Machine-learning estimates, not calculations

{"formula": "Zr2InN(0001) on Hf(0001)", "xc": "surrogate r²SCAN+rVV10", "work of separation W_sep [J m⁻²]": 4.15}
{"formula": "LaCu2(10-11) on RbSmSe2(0001)", "xc": "surrogate r²SCAN+rVV10", "remark": "this method failed a lab check: work of separation", "work of separation W_sep [J m⁻²]": 0.41}